ML-r²SCAN+rVV10 predicts that the (10-16) facet of Rh2IrTe3 (#194) has a surface energy of 0.77 J/m2.